Neural-network predictions for materials that may not exist

ML-PBEsol run on TcAu₂Tl₅ intermetallic (I4/mcm), (103)-oriented surface finished: vacuum work function = 3.77 eV
ML-r2SCAN with HSE06's shift run on glassy YSiBaOx (Y:Si:Ba = 59:36:5) (remark: a learned potential made the glass; this method failed a lab check) finished: estimated Tauc gap = 5.96 eV
ML-r2SCAN+rVV10 run on amorphous Mn47Hf41Zr12 oxide (remark: a learned potential made the glass) finished: Young's modulus of elasticity = 87 GPa
ML-RPBE run on lithium scandium selenide (LiSc₂Se₄) (C2/m), (001)-oriented surface finished: RPBE E_ad(COOH) = -0.06 eV
ML-r²SCAN run on interface between Hf₅Ga₃ and Si(110) finished: areal energy density of the interface = 0.16 J/m2
ML-r2SCAN+rVV10 with HSE06 band edges run on rock-salt TbAs(100) contact to rhombohedral MgPdF₆(213̄2̄) (remark: this method failed a lab check; 4f levels left out) finished: electron injection barrier = 0.70 eV
ML-r2SCAN+rVV10 with HSE06 band edges run on foordite SnNb₂O₆(001)/cubic Ca₃SnO(110) stack finished: VBO (SnNb₂O₆ relative to Ca₃SnO) = -2.58 eV
ML-r2SCAN and HSE06 run on lutetium magnesium niobium oxide (LuMgNbO₆) (P4₂nm) finished: ε_∞ = 4.30
ML-r2SCAN+rVV10 run on La(001) on TaN-ended Ta2N(11−21) (ε-Fe2N structure) (remark: this method failed a lab check) finished: W_sep = 2.60 J/m2
ML-r2SCAN with HSE06 band edges run on Cu₂SO₃ (P2₁/c), Cu vacancy (remark: further charges may be stable) finished: acceptor level (0/-) above E_v = 0.55 eV
an ML model of the study of adsorption in HSE06+D4 (starting from r2SCAN's structures) run on Ti₂CO(100) surface (I4₁/amd) finished: E_ads(Cl) from HSE06+D4 = -1.84 eV
ML-r²SCAN run on radium nickel hydride (RaNiH₆) (R3̄m), (011̄8)-oriented surface finished: E_vac − E_VBM = 5.35 eV
ML-r2SCAN+rVV10 run on glassy (Ga₀.₆₇In₀.₃₃)₂O₃ (remark: a learned potential made the glass) finished: Young's modulus of elasticity = 115 GPa
ML-r2SCAN+rVV10 with HSE06 band edges run on Fm-3m Al(111) on Pnma TcP3(100) (remark: this method failed a lab check) finished: electron injection barrier = 0.24 eV
ML-r²SCAN run on Ti₂CS₂ (P3̄m1) finished: bare plasma frequency ω_pl = 2.50 eV
ML-r2SCAN+rVV10 run on CsIn2F7 (Immm) finished: ΔH_f = -2.93 eV per atom
ML-HSE06 run on AlNi₅As₈PdAu₅ (Cmmm) finished: estimated bandgap energy = 0.00 eV
ML-r2SCAN+U run on ScBCr2O6 (P1), at 300 K finished: lattice thermal conductivity without isotope scattering = 18.5 W/(m K)
ML-r2SCAN+rVV10 run on P63/mmc Ru2B3(10-10) on P6/mmm NdGa2(10-11) (remark: this method failed a lab check) finished: W_sep = 2.95 J/m2
ML-r²SCAN run on glassy Ga–Ge–Se (20 at.% Ga, 41 at.% Ge and 39 at.% Se) (remark: a learned potential made the glass) finished: static relative permittivity = 18.1
ML-r2SCAN+rVV10 run on Tl₄Zn₆SnI₁₅Br₃ (R3) finished: average electron effective mass = 1.03 m₀
ML-r²SCAN run on RbNaCaMg₂Al₂F₁₄ (P2₁) (remark: without LO-TO splitting) finished: highest-frequency Γ mode without LO–TO splitting = 673 cm-1
ML-r2SCAN+rVV10 with HSE06 band edges run on Zn₂SO (Cm), S antisite on the Zn site, under the most favorable growth conditions for the defect (remark: further charges may be stable) finished: defect formation energy at mid-gap = 3.40 eV
ML-r²SCAN run on Cl in Al at 550 K finished: Gibbs energy of GB segregation = -1.41 eV